Learned estimates of DFT results for known or invented materials (not simulated directly):

[ML-hybrid DFT (HSE06)] BaCrHf(PO4)3 (R3c): predicted band gap = 5.52 eV
[ML-hybrid DFT (HSE06)] KAs3Ir2S8 (C2/m): predicted band gap = 1.74 eV
[ML-HSE06 + SOC] Ga0.5625Al0.4375As/Al0.6875In0.3125As on InP(001) (remark: this method failed a lab check): electron barrier from the first layer into the second = 0.14 eV
[ML-DFT (r2SCAN)] BeSc6GeO12 (R-3): shear modulus = 85 GPa
[ML-DFT (r2SCAN)] CaRh6In5 (Cmmm), (131) surface: work function = 4.19 eV
[ML-r2SCAN+rVV10] As–Sb–S glass (25 at.% As, 40 at.% Sb and 35 at.% S) (remark: a learned potential made the glass): formation energy = -0.04 eV/atom
[ML-DFT (r2SCAN)] RhSb on amorphous SiO2 (remark: a learned potential made the glass): unrelaxed work of separation = 0.04 J/m²
[ML-r2SCAN+rVV10] Ag–Ge–Te glass (25 at.% Ag, 34 at.% Ge and 41 at.% Te) (remark: a learned potential made the glass): Young's modulus = 37.2 GPa
[ML-DFT (r2SCAN)] Ba2AuGa3 (1 1 1) surface (Fmmm): work function = 2.87 eV
[ML-DFT (r2SCAN)] Ca2Sc2Sn2O (I4/mmm), one calcium and one scandium atom with their lattice sites swapped, charge: 0: energy to exchange two nearby atoms = 1.37 eV
[ML-r2SCAN+rVV10] SrPO3Br (0 0 1) surface (Pnma): surface energy = 0.36 J/m2
[ML-r2SCAN with HSE06 band edges] TbTaO4 (C2/c), Ti on Ta's site, in the growth that favours it most (remark: further charges may be stable): formation energy with Fermi level in mid gap = -0.26 eV